Neural-network predictions for possibly hypothetical materials:

## amorphous La₀.₇Si₀.₃O₁.₆₅/InGaSb₂ insulator-semiconductor interface
ML-r2SCAN with hybrid band edges results
remark: a learned potential made the glass; this method failed a lab check
ΔE_c (barrier for electrons): 3.38 eV

## amorphous Sc₀.₆Y₀.₄O₀.₉₁P₀.₃₉/gallium nitride insulator-semiconductor interface
ML-r2SCAN with hybrid band edges results
remark: a learned potential made the glass; this method failed a lab check
ΔE_c (barrier for electrons): 1.09 eV

## amorphous Hf₀.₆Ta₀.₄O₁.₃₄N₀.₅₇/4H-SiC insulator-semiconductor interface
ML-r2SCAN with hybrid band edges results
remark: a learned potential made the glass; this method failed a lab check
ΔE_c (barrier for electrons): -0.18 eV

## amorphous Hf₀.₇Al₀.₃O₁.₈₅/single-layer tungsten disulfide insulator-semiconductor interface
ML-r2SCAN with hybrid band edges results
remark: a learned potential made the glass; this method failed a lab check
ΔE_c (barrier for electrons): 1.96 eV